| compound | symmetry | case | functional | result |
|---|---|---|---|---|
| Al₃Ga₉P₄N₈ | I4/mmm, tetragonal | (101) facet | ML-RPBE | adsorption energy of H by RPBE -0.63 eV |
| CaSiN₂ | P2₁/c, monoclinic | (100) facet | ML-RPBE | adsorption energy of H by RPBE 0.57 eV |
| TmYBi₂ | P3̄m1, trigonal | (011̄3) facet | ML-r2SCAN | adsorption energy of NH3 by r2SCAN -1.13 eV |
| K₃YTe₃ | C2/c, monoclinic | (010) facet | ML-RPBE | adsorption energy of OH by RPBE 0.39 eV |
| GeZrO₄ | P2/c, monoclinic | (010) facet | an ML model of the study of adsorption in HSE06 (starting from r2SCAN's structures) | adsorption energy of F by HSE06 1.75 eV |
| V₇Sn₄₅ | C2/m, monoclinic | (201̄) facet | ML-RPBE | adsorption energy of N by RPBE 0.28 eV |
| Mg₂Ge | Fm3̄m, cubic | (100) facet | ML-r2SCAN | adsorption energy of OH by r2SCAN -1.07 eV |
| BaMg₆Au₄ | P6̄m2, hexagonal | (0001) facet | ML-RPBE | adsorption energy of N by RPBE -0.11 eV |